formula, theory, remark, mean number of nearest neighbours around a cation
a-Si0.69Ca0.26Mg0.05O1.69, ML-r²SCAN+rVV10, a learned potential made the glass, 4.54
a-Ti0.73W0.27O2.27, ML-r²SCAN+rVV10, a learned potential made the glass, 5.40
a-Ti0.63Nb0.2W0.17O2.27, ML-r²SCAN+rVV10, a learned potential made the glass, 5.49
a-Bi0.66Zr0.2Al0.14O1.6, ML-r²SCAN+rVV10, a learned potential made the glass, 5.20
amorphous Si73Ca17Y10 oxynitride with 59% N, ML-r²SCAN+rVV10, a learned potential made the glass, 4.60
a-Ga0.64Zn0.25In0.11O1.38, ML-r²SCAN+rVV10, a learned potential made the glass, 4.57
a-Nb0.82Al0.18O2.32, ML-r²SCAN+rVV10, a learned potential made the glass, 5.32
amorphous Ga57Ge29In14 oxide, ML-r²SCAN+rVV10, a learned potential made the glass, 4.74
a-W0.37Zn0.29Zr0.28Hf0.06O2.08, ML-r²SCAN+rVV10, a learned potential made the glass, 5.36
a-Te0.53La0.27Ti0.2O1.865, ML-r²SCAN+rVV10, a learned potential made the glass, 5.19
"a-SiBaOxNy (Si:Ba = 83:17, O:N = 84:16)", ML-r²SCAN+rVV10, a learned potential made the glass, 4.58
a-Bi0.54Ba0.27Zn0.19O1.27, ML-r²SCAN+rVV10, a learned potential made the glass, 4.82
amorphous Si39Ge25Y21Cu15 oxynitride with 30% N, ML-r²SCAN+rVV10, a learned potential made the glass, 4.69
amorphous Hf51P49 oxynitride with 32% N, ML-r²SCAN+rVV10, a learned potential made the glass, 5.00
a-Ta0.6W0.4O2.7, ML-r²SCAN+rVV10, a learned potential made the glass, 5.38
"a-HfTeTaOxNy (Hf:Te:Ta = 67:20:13, O:N = 72:28)", ML-r²SCAN+rVV10, a learned potential made the glass, 5.69
a-Al0.66Si0.19B0.15O1.595, ML-r²SCAN+rVV10, a learned potential made the glass, 4.24
amorphous Si49K46Ni5 oxide, ML-r²SCAN+rVV10, a learned potential made the glass, 5.14
"a-SiZrOxNy (Si:Zr = 70:30, O:N = 36:64)", ML-r²SCAN+rVV10, a learned potential made the glass, 4.55
a-Hf0.45Al0.3Sr0.17B0.08O1.64, ML-r²SCAN+rVV10, a learned potential made the glass, 5.62
a-B0.51La0.31Al0.18O1.5, ML-r²SCAN+rVV10, a learned potential made the glass, 4.79
a-Sn0.32In0.29Mg0.29Si0.1O1.565, ML-r²SCAN+rVV10, a learned potential made the glass, 5.36
amorphous Sn55Al26Ga19 oxide, ML-r²SCAN+rVV10, a learned potential made the glass, 5.39
amorphous Fe56Ge44 oxide, ML-r²SCAN+rVV10, a learned potential made the glass, 4.63